Estimates for ideal, clean interfaces

1. tetragonal iron palladium (101)/tetragonal iridium oxide (110): ML-predicted r2SCAN+rVV10 separation work 2.81 J/m2
2. orthorhombic dinickel silicide (100)/hexagonal Nb3Te4(10-10): ML-predicted r2SCAN+rVV10 separation work 1.98 J/m2
3. cubic PdGa(111)/titanium disilicide (010) [Cmcm]: ML-predicted r2SCAN+rVV10 separation work 3.29 J/m2
4. orthorhombic nickel monosilicide (001)/cubic TmNiSb(100): ML-predicted r2SCAN+rVV10 (remark: this method failed a lab check: work of separation) separation work 2.49 J/m2
5. tetragonal Mn2Au(001)/cubic platinum(111): ML-predicted r2SCAN+rVV10 separation work 4.44 J/m2
6. P-6m2 MoC(10-10) on Fd-3m YNi2(110): ML-predicted r2SCAN+rVV10 separation work 4.73 J/m2
7. cubic LaZn(100)/tetragonal dinickel boride (211): ML-predicted r2SCAN+rVV10 separation work 3.61 J/m2
8. hexagonal molybdenum phosphide (10-11)/orthorhombic BaPd(010): ML-predicted r2SCAN+rVV10 separation work 1.64 J/m2
9. cubic nickel monoaluminide (110)/orthorhombic dimolybdenum carbide (010): ML-predicted r2SCAN+rVV10 separation work 3.76 J/m2
10. trigonal tin disulfide (0001)/tetragonal Rb2CaH4(001): ML-predicted r2SCAN+rVV10 separation work 0.22 J/m2
11. cubic vanadium nitride (100)/orthorhombic calcium chloride (110): ML-predicted r2SCAN+rVV10 (remark: this method failed a lab check: work of separation) separation work 0.42 J/m2
12. cubic lithium(111)/orthorhombic niobium monoboride (001): ML-predicted r2SCAN+rVV10 separation work 2.42 J/m2